Estimated by a model fitted to DFT

orthorhombic BaPd (010) grown on tetragonal AgGaS2 (110) | ML-r2SCAN+rVV10 (remark: this method failed a lab check: work of separation) | ideal work of separation 1.2 J m⁻²
orthorhombic Fe3C (010) grown on cubic Ge (110) | ML-r2SCAN+rVV10 (remark: this method failed a lab check: work of separation) | ideal work of separation 3 J m⁻²
HfO2 (100) (polar orthorhombic hafnia structure) covered by Ni (111) | ML-r2SCAN+rVV10 (remark: this method failed a lab check: a work of adhesion's change between two substrates) | ideal work of separation 1.5 J m⁻²
orthorhombic Nb3B4 (101) grown on rock-salt InTe (100) | ML-r2SCAN+rVV10 | ideal work of separation 2.1 J m⁻²
P4/mmm FePt(100) on P3121 GeO2(10-10) | ML-r2SCAN+rVV10 (remark: this method failed a lab check: work of separation) | ideal work of separation 2.4 J m⁻²
tetragonal Nb3B2 (111) grown on trirutile MgSb2O6 (101) | ML-r2SCAN+rVV10 (remark: this method failed a lab check: work of separation) | ideal work of separation 3.5 J m⁻²
cubic NiMnSb (100) grown on cubic ZrRh3 (100) | ML-r2SCAN+rVV10 | ideal work of separation 4.1 J m⁻²
R32 Ni3Se2(10-11) on P21/c NdSe2(100) | ML-r2SCAN+rVV10 (remark: this method failed a lab check: work of separation) | ideal work of separation 1.1 J m⁻²
L12 ScRh3 (111) grown on palmierite-type Sr3V2O8 (0001) | ML-r2SCAN+rVV10 (remark: this method failed a lab check: work of separation) | ideal work of separation 1.3 J m⁻²
body-centered tetragonal In (110) grown on orthorhombic Ni3B (001) | ML-r2SCAN+rVV10 | ideal work of separation 2.9 J m⁻²
cubic MgPd (110) grown on orthorhombic Si2N2O (010) | ML-r2SCAN+rVV10 (remark: this method failed a lab check: work of separation) | ideal work of separation 2.2 J m⁻²
hexagonal HfB2 (10-11) grown on tetragonal VNi3 (112) | ML-r2SCAN+rVV10 | ideal work of separation 4.8 J m⁻²